Estimates for ideal, clean interfaces

Q: What does ML-r²SCAN+rVV10 give for trigonal IrGe4 (0001) on a hexagonal LiO (0001) substrate (remark: this method failed a lab check: work of separation)?
A: The work of interfacial separation is 2.03 J/m2.

Q: What does ML-r²SCAN+rVV10 give for AgMg(110) on LiF(001) (rock salt structure) (remark: this method failed a lab check: a work of adhesion's change between two substrates)?
A: The work of separation (WoS) is 0.48 J/m2.

Task: estimate the ML-r²SCAN+rVV10 result for cubic HfRu (110) on a tetragonal Hf2Si (211) substrate.
Answer: work of interfacial separation 4.13 J/m2

Q: What does ML-r²SCAN+rVV10 give for tetragonal AgAlS2 (110) on an orthorhombic Sc2Se3 (001) substrate?
A: The work of interfacial separation is 0.55 J/m2.

Q: What does ML-r²SCAN+rVV10 give for a K (110) coating on W2B (101) (CuAl2 type) (remark: this method has passed no lab check, and failed one on pairs that react)?
A: The work of separation (WoS) is 1.24 J/m2.

Task: estimate the ML-r²SCAN+rVV10 result for a NiAl (110) coating on NiGe (210) (MnP type) (remark: this method has passed no lab check, and failed one on pairs that react).
Answer: work of separation (WoS) 2.29 J/m2

Task: estimate the ML-r²SCAN+rVV10 result for tetragonal CuMnAs (100) on a cubic LaH2 (110) substrate.
Answer: work of interfacial separation 1.45 J/m2

Q: What does ML-r²SCAN+rVV10 give for cubic RuAl (110) on a hexagonal Tm (0001) substrate?
A: The work of interfacial separation is 3.91 J/m2.

Q: What does ML-r²SCAN+rVV10 give for an Au (001) coating on WO3 (010) (monoclinic tungsten trioxide type) (remark: this method failed a lab check: a work of adhesion's change between two substrates)?
A: The work of separation (WoS) is 0.42 J/m2.

Task: estimate the ML-r²SCAN+rVV10 result for cubic ScSb (100) on an orthorhombic PbCl2 (100) substrate (remark: this method failed a lab check: work of separation).
Answer: work of interfacial separation 0.63 J/m2

Task: estimate the ML-r²SCAN+rVV10 result for Au(001) on RhSi(001) (FeSi structure) (remark: this method has passed no lab check, and failed one on pairs that react).
Answer: work of separation (WoS) 2.39 J/m2

Q: What does ML-r²SCAN+rVV10 give for cubic Ir (100) on an orthorhombic Sr3GeO (010) substrate (remark: this method failed a lab check: work of separation)?
A: The work of interfacial separation is 2.09 J/m2.